Approximate values from a learned model for materials that may not exist

formula; space group; functional; remark; result
Ag(001) on SrMoO4(001) (scheelite structure); -; ML-r²SCAN+rVV10; this method failed a lab check; interfacial cleavage energy 0.52 J/m2
orthorhombic NaK3Sr2I8; No. 26; ML-DFT-HSE06; -; estimated band gap Eg 4.83 eV
cubic KCl (100) grown on orthorhombic CaSc2O4 (100), fit 2; -; ML-r²SCAN+rVV10 with HSE06 band edges; -; valence band discontinuity ΔEv (positive if higher in KCl) -1.58 eV
BaAlTiN3; P21; ML-DFT-r2SCAN; -; Tr(κL)/3 of the isotopically pure material at 300 K (BTE, r2SCAN functional) 10.6 W/(m K)